Estimates, from a fitted model

Columns: ML-estimated incompressibility [GPa]; ML-estimated highest optical phonon frequency [cm-1]
Zr₂MoS | 158, 380
La₂Pt₃ | 108, 166
BiTiAsO6 | 118, 874
LiCoH₃C₅N₈O₂ | 23.4, 3152
Ta₀.₅₉W₀.₄₁B | 328, 681
Cr₆Ge₅ | 110, 308
Mg0.982Zn0.018O2H2 | 41.5, 3990
SrNb₁₀Mo | 140, 254